The point defect Cl(O) in LiNa3O2 (Pc, No. 7) was studied in ML-r2SCAN with HSE06 band edges (remark: further charges may be stable), where its (+1/0) defect level above the top of the valence band equals 3.80 eV.
monolayer WSi2N4 on Ni(111) was studied in ML-r2SCAN+rVV10, where its unrelaxed work of separation W_sep equals 0.51 J/m².
The point defect V(Ag) in AlTlAg2Se4 (I-4, No. 82) was studied in ML-HSE06 hybrid DFT (remark: further charges may be stable), where its (0/−1) defect level above the top of the valence band equals 0.06 eV.
Within ML-HSE06 hybrid DFT, interstitial N in GaSiCN (Pmc21) (remark: further charges may be stable) is found to have a (+1/0) defect level above the top of the valence band of 1.48 eV.